Surrogate-model predictions

ML-r²SCAN+rVV10 gives the Im-3m Cr(110)/R-3c LaAlO3(10-14) interface (remark: this method failed a lab check: work of separation) an ideal work of separation (W_sep) of 1.87 J/m². ML-r²SCAN+rVV10 gives Mo(110)/CaTiO3(100) (orthorhombic perovskite type) (remark: this method failed a lab check: a work of adhesion's change between two substrates) a separation work of 1.96 J/m². ML-r²SCAN+rVV10 gives the Cmcm LaRh(010)/I4_1/amd Mg2NF(001) interface (remark: this method failed a lab check: work of separation) an ideal work of separation (W_sep) of 1.38 J/m². ML-r²SCAN+rVV10 gives the Amm2 BaTiO3(100)/Pbca PdSe2(001) interface an ideal work of separation (W_sep) of 0.63 J/m². ML-r²SCAN+rVV10 predicts that the P6_3/mmc Lu(10-10)/R-3m SrCeN2(10-14) interface (remark: this method failed a lab check: work of separation) has an ideal work of separation (W_sep) of 1.87 J/m². ML-r²SCAN+rVV10 predicts that Pm-3m TmTl(100) on Cmc21 Ca3Ti2O7(100) (remark: this method failed a lab check: work of separation) has an ideal work of separation (W_sep) of 2.22 J/m². ML-r²SCAN+rVV10 predicts that Fm-3m Ac(110) on P63/mmc Be(0001) has an ideal work of separation (W_sep) of 2.05 J/m². ML-r²SCAN+rVV10 gives Fm-3m KF(100) on P21/c Ca3WO6(10-1) an ideal work of separation (W_sep) of 0.68 J/m².